tetragonal ZrNbGa (110) (#139) | ML-r2SCAN | tensile surface stress averaged over directions: 1.80 N/m
hexagonal SrNiSb (0001) (#194) | ML-r2SCAN+rVV10 | tensile surface stress averaged over directions: 0.01 N/m
monoclinic Sr₃Al₂Au₄ (100) (#12) | ML-r2SCAN | tensile surface stress averaged over directions: 0.47 N/m
orthorhombic PdSbSe (001) (#47) | ML-r2SCAN | tensile surface stress averaged over directions: 1.41 N/m
orthorhombic NbMnP (100) (#62) | ML-r2SCAN | tensile surface stress averaged over directions: 0.81 N/m
monoclinic BaSrBiTaO₆ (100) (#7) | ML-r2SCAN | tensile surface stress averaged over directions: 0.71 N/m
triclinic ScTi₉N₉ (-121) (#2) | ML-r2SCAN | tensile surface stress averaged over directions: 4.01 N/m
orthorhombic LaNiSi₂ (130) (#63) | ML-r2SCAN | tensile surface stress averaged over directions: 1.44 N/m
Sc3BiO3 (C2/m), (31-2) surface | ML-r2SCAN | tensile surface stress averaged over directions: 1.59 N/m
trigonal ZrCu₄Cd (11-20) (#162) | ML-r2SCAN | tensile surface stress averaged over directions: 1.59 N/m
Ca2Zn6Sn (P-3m1), (10-11) surface | ML-r2SCAN | tensile surface stress averaged over directions: 0.77 N/m
orthorhombic SrLaAgSeS₂ (010) (#63) | ML-r2SCAN+rVV10 | tensile surface stress averaged over directions: -0.76 N/m